Within ML-r2SCAN with hybrid band edges, monolayer tungsten disulfide covered by a-Si0.6Ho0.4O1.8 (remark: a learned potential made the glass; this method failed a lab check; 4f levels left out) is found to have a conduction band discontinuity (barrier for electrons) of 2.44 eV.
Within ML-r2SCAN with hybrid band edges, amorphous Y0.9Sr0.1O1.45 on GaN (remark: a learned potential made the glass; this method failed a lab check) is found to have a conduction band discontinuity (barrier for electrons) of 1.42 eV.
amorphous Y0.7B0.3O1.5 on monolayer MoS2 was studied in ML-r2SCAN with hybrid band edges (remark: a learned potential made the glass; this method failed a lab check), where its conduction band discontinuity (barrier for electrons) equals 3.52 eV.
Within ML-r2SCAN with hybrid band edges, silicon covered by a-HfO1.71N0.19 (remark: a learned potential made the glass; this method failed a lab check) is found to have a conduction band discontinuity (barrier for electrons) of 1.36 eV.
Within ML-r2SCAN with hybrid band edges, indium antimonide covered by a-Ta0.7Hf0.3O2.35 (remark: a learned potential made the glass; this method failed a lab check) is found to have a conduction band discontinuity (barrier for electrons) of 2.57 eV.
Within ML-r2SCAN with hybrid band edges, gallium nitride covered by a-Be0.6Ca0.4O (remark: a learned potential made the glass; this method failed a lab check) is found to have a conduction band discontinuity (barrier for electrons) of 1.92 eV.
Within ML-r2SCAN with hybrid band edges, amorphous Al0.7Dy0.3Se1.5 on 3C-SiC (remark: a learned potential made the glass; this method failed a lab check; 4f levels left out) is found to have a conduction band discontinuity (barrier for electrons) of 1.93 eV.
4H-SiC covered by a-Pr0.6Al0.4O1.5 was studied in ML-r2SCAN with hybrid band edges (remark: a learned potential made the glass; this method failed a lab check; 4f levels left out), where its conduction band discontinuity (barrier for electrons) equals 0.58 eV.
amorphous Er0.6Al0.4O1.5 on InP was studied in ML-r2SCAN with hybrid band edges (remark: a learned potential made the glass; this method failed a lab check; 4f levels left out), where its conduction band discontinuity (barrier for electrons) equals 2.64 eV.
gallium nitride covered by a-Ti0.8Zn0.2O1.8 was studied in ML-r2SCAN with hybrid band edges (remark: a learned potential made the glass; this method failed a lab check), where its conduction band discontinuity (barrier for electrons) equals 0.77 eV.
amorphous Dy2O3 on 4H-SiC was studied in ML-r2SCAN with hybrid band edges (remark: a learned potential made the glass; this method failed a lab check; 4f levels left out), where its conduction band discontinuity (barrier for electrons) equals -0.31 eV.
amorphous Gd2Ti2O7 on 4H-SiC was studied in ML-r2SCAN with hybrid band edges (remark: a learned potential made the glass; this method failed a lab check), where its conduction band discontinuity (barrier for electrons) equals -0.25 eV.